| compound | space group | method | remark | highest zone-center phonon frequency [cm-1] |
|---|---|---|---|---|
| Cr2(CN2)3 | R-3c | ML-r2SCAN meta-GGA | without LO-TO splitting | 2213 |
| BaLaCoTaO6 | Cm, No. 8 | ML-r2SCAN+U | without LO-TO splitting | 782 |
| SrMgSi2P4 | I-4, No. 82 | ML-r2SCAN+rVV10 | without LO-TO splitting | 494 |
| MnHgGeWS6 | P31m, No. 157 | ML-PBEsol+U | without LO-TO splitting | 408 |
| KN·2H2O | P21/c, No. 14 | ML-r2SCAN+rVV10 | without LO-TO splitting | 3678 |
| Mg2Ti4CuPo2O15 | P-1, No. 2 | ML-r2SCANh | without LO-TO splitting | 795 |
| BaSrLi2B2Se6 | P21/c, No. 14 | ML-r2SCAN meta-GGA | without LO-TO splitting | 727 |
| åkermanite-type Ba2MnGe2O7 | - | ML-r2SCAN+U | without LO-TO splitting | 821 |